1. potassium palladium hydride K6PdH2 in P-3m1: ML-r²SCAN+rVV10 ε″(633 nm) 2
2. Mn-Ni-Zn compound MnNiZn2 in P4/mmm: ML-r²SCAN ε″(633 nm) 15
3. Mn3Nb6SnGeSb2 in P4/nmm: ML-r²SCAN ε″(633 nm) 24
4. rhodium iridium nitride RhIr5N4 in C2/m: ML-r²SCAN ε″(633 nm) 22
5. iron gallium silicide Fe3Ga4Si in P-1: ML-r²SCAN ε″(633 nm) 23
6. LaZrAu in Amm2: ML-r²SCAN ε″(633 nm) 22
7. Zr-Ti-Zn compound Zr3TiZn8 in R3m: ML-r²SCAN ε″(633 nm) 19
8. SrLa2Al3NiSn2 in P6_3/mmc: ML-r²SCAN ε″(633 nm) 22
9. Sc4PtPS2 in P2/m: ML-r²SCAN ε″(633 nm) 7
10. Ba-Ag-Zn compound Ba3Ag3Zn8 in Immm: ML-r²SCAN ε″(633 nm) 14
11. NdAg4P2Pt10 in I4/mmm: ML-r²SCAN ε″(633 nm) 22
12. ErYAu in P4/nmm: ML-r²SCAN ε″(633 nm) 18
13. Mg8Te3P2Pt2S in P2/m: ML-r²SCAN ε″(633 nm) 5
14. Sr-Ir-Cu compound SrIrCu2 in R-3m: ML-r²SCAN ε″(633 nm) 17
15. SrCoAuSi2 in C2/m: ML-r²SCAN ε″(633 nm) 13
16. Sc-Zr-Sn compound ScZrSn in P6_3/mmc: ML-r²SCAN ε″(633 nm) 17